ML-r²SCAN+rVV10 gives the S–Pu antisite pair in monoclinic PuYLi2S4 (space group P2/m, No. 10) (charge: 0) an energy required to interchange two atoms on nearby lattice sites of 6.58 eV.
ML-r²SCAN+U predicts that the Sn–Ti antisite pair in tetragonal Ti2SnO6 (space group P42/mnm, No. 136) (charge: 0) has an energy required to interchange two atoms on nearby lattice sites of -0.19 eV.
ML-r²SCAN gives Ti and Zn on each other's sites in Ti2AlZn (space group P42/m) (charge: 0) an energy required to interchange two atoms on nearby lattice sites of 1.16 eV.
ML-r²SCAN predicts that the Rh–P antisite pair in tetragonal Rh3P (space group I-4, No. 82) (charge: 0) has an energy required to interchange two atoms on nearby lattice sites of 2.38 eV.
ML-r²SCAN gives K and Cd on each other's sites in CsKCdF4 (space group I4mm) (charge: 0) an energy required to interchange two atoms on nearby lattice sites of 1.36 eV.
ML-r²SCAN+U gives the Co–Cu antisite pair in cubic Co4Cu3BaO12 (space group Im-3, No. 204) (charge: 0) an energy required to interchange two atoms on nearby lattice sites of 0.41 eV.
ML-r²SCAN gives Ge and Mg on each other's sites in MgFe7Ge2Pd3 (space group P21/c) (charge: 0) an energy required to interchange two atoms on nearby lattice sites of 0.49 eV.
ML-r²SCAN gives the K–Bi antisite pair in tetragonal BiKS4O14 (space group I4, No. 79) (charge: 0) an energy required to interchange two atoms on nearby lattice sites of 0.75 eV.
ML-r²SCAN predicts that Sc and Ge on each other's sites in Sc4GeO8 (space group C2/m) (charge: 0) has an energy required to interchange two atoms on nearby lattice sites of 0.54 eV.
ML-r²SCAN gives the Dy–Mn antisite pair in cubic Mn23Dy6 (space group Fm-3m, No. 225) (charge: 0) an energy required to interchange two atoms on nearby lattice sites of 1.56 eV.
ML-r²SCAN gives the Cu–Li antisite pair in cubic LiHfCu2 (space group Fm-3m, No. 225) (charge: 0) an energy required to interchange two atoms on nearby lattice sites of 0.59 eV.
ML-r²SCAN predicts that the In–Cu antisite pair in orthorhombic In4Cu2Y5 (space group Pbam, No. 55) (charge: 0) has an energy required to interchange two atoms on nearby lattice sites of 1.03 eV.
ML-r²SCAN predicts that Mg and Zn on each other's sites in MgZnPdF6 (space group P-31c) (charge: 0) has an energy required to interchange two atoms on nearby lattice sites of 0.04 eV.
ML-r²SCAN predicts that the Al–Fe antisite pair in orthorhombic Al6Fe (space group Cmcm, No. 63) (charge: 0) has an energy required to interchange two atoms on nearby lattice sites of 1.58 eV.
ML-r²SCAN predicts that the Zn–Al antisite pair in tetragonal Zn4AlSc3O10 (space group P4/mmm, No. 123) (charge: 0) has an energy required to interchange two atoms on nearby lattice sites of 0.22 eV.
ML-r²SCAN+rVV10 predicts that the Zn–Mg antisite pair in rhombohedral ordered Mg0.5Zn0.5Te (space group R3m, No. 160) (charge: 0) has an energy required to interchange two atoms on nearby lattice sites of -0.10 eV.
ML-r²SCAN predicts that the Be–Ni antisite pair in tetragonal BeNiCo4Fe2 (space group P4/mmm, No. 123) (charge: 0) has an energy required to interchange two atoms on nearby lattice sites of 0.03 eV.
ML-r²SCAN predicts that the In–Se antisite pair in monoclinic In2GeSe5 (space group Pc, No. 7) (charge: 0) has an energy required to interchange two atoms on nearby lattice sites of 2.95 eV.
ML-r²SCAN gives Ta and Ni on each other's sites in TaNi4Al3 (space group P4/mmm) (charge: 0) an energy required to interchange two atoms on nearby lattice sites of 1.48 eV.
ML-r²SCAN+U predicts that the Cr–Hf antisite pair in tetragonal HfCrF6 (space group I4/mmm, No. 139) (charge: 0) has an energy required to interchange two atoms on nearby lattice sites of 2.54 eV.
ML-r²SCAN predicts that the Ga–Ti antisite pair in tetragonal GaTi2Ge (space group P4/mmm, No. 123) (charge: 0) has an energy required to interchange two atoms on nearby lattice sites of 1.77 eV.
ML-r²SCAN predicts that the Fe–Rh antisite pair in tetragonal PtRh5Fe4 (space group P4/mmm, No. 123) (charge: 0) has an energy required to interchange two atoms on nearby lattice sites of 0.24 eV.
ML-r²SCAN gives the C–Ti antisite pair in monoclinic TaTi5C3 (space group C2/m, No. 12) (charge: 0) an energy required to interchange two atoms on nearby lattice sites of 10.58 eV.
ML-r²SCAN predicts that the Ta–W antisite pair in orthorhombic W3Ta (space group Immm, No. 71) (charge: 0) has an energy required to interchange two atoms on nearby lattice sites of 0.05 eV.
ML-r²SCAN predicts that the Sr–Pt antisite pair in orthorhombic Pt8Sr2P (space group Amm2, No. 38) (charge: 0) has an energy required to interchange two atoms on nearby lattice sites of 3.71 eV.
ML-r²SCAN gives the Ni–Si antisite pair in orthorhombic Si4NiAg3 (space group Cmm2, No. 35) (charge: 0) an energy required to interchange two atoms on nearby lattice sites of 1.00 eV.
ML-r²SCAN gives the Fe–Ga antisite pair in rhombohedral Co5Fe6Ga5B16 (space group R3m, No. 160) (charge: 0) an energy required to interchange two atoms on nearby lattice sites of 1.33 eV.
ML-r²SCAN+rVV10 gives the Ga–Bi antisite pair in monoclinic Bi6GaS9 (space group C2/m, No. 12) (charge: 0) an energy required to interchange two atoms on nearby lattice sites of 0.69 eV.
ML-r²SCAN predicts that the Ag–Si antisite pair in trigonal Ag2Ir2Si (space group P-3m1, No. 164) (charge: 0) has an energy required to interchange two atoms on nearby lattice sites of 1.53 eV.
ML-r²SCAN gives the Re–Mo antisite pair in hexagonal ReMo2C3 (space group P-62m, No. 189) (charge: 0) an energy required to interchange two atoms on nearby lattice sites of 0.36 eV.
ML-r²SCAN gives the Ni–In antisite pair in Cu3Au-type Ni3In (charge: 0) an energy required to interchange two atoms on nearby lattice sites of 1.00 eV.
ML-r²SCAN+rVV10 predicts that the Be–Mg antisite pair in tetragonal Mg3BeSe4 (space group P-4m2, No. 115) (charge: 0) has an energy required to interchange two atoms on nearby lattice sites of -0.12 eV.